According to ML-r2SCAN, the (110) surface of CsYI4 [P2/c] has an ionization potential (IP) of 6.24 eV.